Machine-learning estimates, not calculations

Hf0.5Zr0.5O2 in hafnia's polar orthorhombic form, with Hf and Zr in alternate (001) planes, nearest-neighbor pair of interstitial Zr and La replacing a Hf atom by estimated HSE06 => binding energy (positive if they attract) (Fermi level at the conduction band's bottom) 0.29 eV
cassiterite (SnO2), Zn_Sn substitution paired with interstitial Co by ML-estimated HSE06 => binding energy (positive if they attract) (Zn_Sn(0) + Co_i(+2) → Zn_Sn–Co_i(+2)) 2.12 eV
diamond cubic Si [Fd-3m], Pd atom occupying a Si site beside substitutional As on the Si sublattice by ML-HSE06 => binding energy of the -1 complex 0.89 eV
bixbyite In2O3, nearest-neighbour pair of a single C interstitial and Mo at a site normally held by In by ML-estimated HSE06 => binding energy evaluated at the conduction band's bottom 1.54 eV
4H-SiC [P63mc], Ge substituting for Si paired with Sb replacing a Si atom by surrogate HSE06 => binding energy associated with Ge_Si(0) + Sb_Si(+1) → Ge_Si–Sb_Si(+1) -0.07 eV
zinc-blende InP, nearest-neighbor pair of an extra, interstitial hydrogen atom and yttrium on the indium site by estimated HSE06 => binding energy in the neutral charge state 0.22 eV
B1 MgO, As on Mg's site next to Ga on Mg's site by surrogate HSE06 => stabilization energy of the pair in As_Mg(-1) + Ga_Mg(+1) → As_Mg–Ga_Mg(0) 0.78 eV
hafnon, HfSiO4, Mn on Hf's site next to Na on Si's site by surrogate HSE06 => binding energy, neutral complex from neutral partners 1.44 eV
zircon, ZrSiO4, B on Si's site next to F on O's site by ML-estimated HSE06 => binding energy associated with B_Si(-1) + F_O(-1) → B_Si–F_O(-2) -0.31 eV
α-Al2O3, Zn replacing an Al atom beside As on the O site by estimated HSE06 => binding energy with the Fermi level at mid-gap -0.01 eV
α-quartz SiO2 [P3221], complex of a Cu interstitial and a Na interstitial by surrogate HSE06 => charge-neutral pair binding energy 3.96 eV
crystalline InGaZnO4, with Ga and Zn ordered in rows, S_O-W_Zn pair by ML-estimated HSE06 => binding energy for all-neutral constituents 0.11 eV
ceria (CeO2), Re on the Ce sublattice in the first coordination shell of Zn occupying one Ce site by estimated HSE06 => energy lowering upon pairing, Re_Ce(+2) + Zn_Ce(-2) → Re_Ce–Zn_Ce(0) 0.97 eV
wurtzite GaN, interstitial Li and one Mn atom in an interstitial position on neighbouring sites by ML-predicted HSE06 => binding energy of the +3 complex -0.71 eV
β-Ga2O3, In on Ga's site next to Y on Ga's site by ML-HSE06 => fixed-charge binding energy (q = 0) -0.02 eV
cubic BN, interstitial Cu next to interstitial N by surrogate HSE06 => binding energy for Cu_i(+1) + N_i(0) → Cu_i–N_i(+1) 1.61 eV